Learned estimates of DFT results for possibly hypothetical materials (not first-principles results)

Within an ML model of a dielectric-dependent hybrid + spin-orbit coupling, β-AlIn0.5Ga0.5O3/β-Al1.25In0.5Ga0.25O3 on β-Al1.25In0.25Ga0.5O3(−201) (remark: this method failed a lab check) is found to have a VBO (first layer relative to the second layer) of 0.1 eV.